These calculated values have been blurred a little, so none is exact.

As for SnSe2 on CdPSe3 (remark: this method failed a lab check: barrier for holes), the hole barrier from the lower sheet into the upper with approximate r²SCAN+rVV10 with HSE06 band edges comes out at -0.03 eV.
System: 1L-BiITe/1L-WSi₂N₄ (remark: this method failed a lab check: barrier for holes); functional: approximate r²SCAN+rVV10 with HSE06 band edges; hole barrier from the lower sheet into the upper: about 0.04 eV.
At the approximate r²SCAN+rVV10 with HSE06 band edges level, the hole barrier from the lower sheet into the upper for 1L-MoTeS/1L-HfS₂ (remark: this method failed a lab check: barrier for holes) is about -1.0 eV.
Property: hole barrier from the lower sheet into the upper; system: CdPSe3 on BiTeBr (remark: this method failed a lab check: barrier for holes); approximate r²SCAN+rVV10 with HSE06 band edges value: about 0.1 eV.
The approximate r²SCAN+rVV10 with HSE06 band edges number for the hole barrier from the lower sheet into the upper of 1L-GeH/1L-SiH (remark: this method failed a lab check: barrier for holes) is about -0.53 eV.
In this work, the hole barrier from the lower sheet into the upper for 1L-PbI₂/1L-HfS₂ (remark: this method failed a lab check: barrier for holes) at the approximate r²SCAN+rVV10 with HSE06 band edges level is about 0.19 eV.
Density functional theory with approximate r²SCAN+rVV10 with HSE06 band edges puts the hole barrier from the lower sheet into the upper for 1L-LaOCl/1L-arsenene (remark: this method failed a lab check: barrier for holes) at about 2.28 eV.
Note that the approximate r²SCAN+rVV10 with HSE06 band edges hole barrier from the lower sheet into the upper for 1L-HfS₂/1L-MoS₂ (remark: this method failed a lab check: barrier for holes) is 0.94 eV.
Using approximate r²SCAN+rVV10 with HSE06 band edges, we find that the hole barrier from the lower sheet into the upper for 1L-BiOCl/1L-PbO (remark: this method failed a lab check: barrier for holes) is about 2.9 eV.
In this work, the hole barrier from the lower sheet into the upper for 1L-Mo₀.₇₅W₀.₂₅S₂/1L-WTeS (remark: this method failed a lab check: barrier for holes) at the approximate r²SCAN+rVV10 with HSE06 band edges level is about 0.63 eV.
For the hole barrier from the lower sheet into the upper of 1L-Sb₂Te₃/1L-SbI₃ (remark: this method failed a lab check: barrier for holes), approximate r²SCAN+rVV10 with HSE06 band edges yields -0.94 eV.
Going by approximate r²SCAN+rVV10 with HSE06 band edges, the hole barrier from the lower sheet into the upper for 1L-HfS₃/1L-InSe (remark: this method failed a lab check: barrier for holes) should be -0.11 eV.
According to approximate r²SCAN+rVV10 with HSE06 band edges, the hole barrier from the lower sheet into the upper for 1L-MoSeTe/1L-WSe₂ (remark: this method failed a lab check: barrier for holes) equals 0.10 eV.
